1. Na₄Al₃HSi₃O₁₂ (P2/c): ML-r2SCAN meta-GGA universal anisotropy index 0.32
2. ScCaMoO₆ (P4₂nm): ML-r2SCAN+U universal anisotropy index 2.10
3. Gd3BiO6 (Cmc21): ML-r2SCAN meta-GGA universal anisotropy index 0.72
4. ScZr₄Cu (P4/mmm): ML-r2SCAN meta-GGA universal anisotropy index 1.05
5. CuNi₂Mo₆S₁₂ (F-43m): ML-r2SCAN meta-GGA universal anisotropy index 0.085
6. Sn₂OF₃ (Imma): ML-r2SCAN+U universal anisotropy index 4.1
7. SrTiZnPt₁₃ (P6/mmm): ML-r2SCAN meta-GGA universal anisotropy index 0.228
8. SnGe₂Si (I-42d): ML-r2SCAN meta-GGA universal anisotropy index 0.30
9. ScZn₂ (Imma): ML-r2SCAN meta-GGA universal anisotropy index 0.219
10. Ba₆IrCoAu₂ (R3): ML-r2SCAN meta-GGA universal anisotropy index 0.33
11. Sr₉Al₄Ga₂As₁₂ (Cmc2₁): ML-r2SCAN meta-GGA universal anisotropy index 0.272
12. Zn₂SnGa₅ (Immm): ML-r2SCAN meta-GGA universal anisotropy index 2.24